Estimated by a model fitted to DFT

[ML-predicted hybrid DFT (HSE06)] baddeleyite-type HfO2, niobium-on-hafnium substitution paired with vanadium in an interstitial position: binding energy E_b for neutral defects (energy cost of separating the pair) = 0.64 eV